SrLaSe2F (space group P-42m); ML-r2SCAN+rVV10 shifted to the HSE06 gap; n (E ∥ c, λ = 589 nm) 2.38